formula, space group, system, theory, change of the net moment by a vacancy [μB]
HfZr2Ni4Sb4, P-42m, neutral missing zirconium atom, ML-r²SCAN, 0.475